Machine-learning estimates, not calculations

Formula  Functional  Remark  Interfacial work of separation [J/m²]
TiSi2(010) (Cmcm) on a Ba2ZnBi2(010) (Ibam) substrate  ML-estimated r2SCAN+rVV10  this method failed a lab check: work of separation  1.1